ML-r2SCAN with HSE06 band edges gives a tungsten atom occupying a niobium lattice site in double perovskite Sr2DyNbO6 (at the allowed chemical potentials that minimize its formation energy) (remark: further charges may be stable) a formation energy with the Fermi level at midgap of -1.43 eV.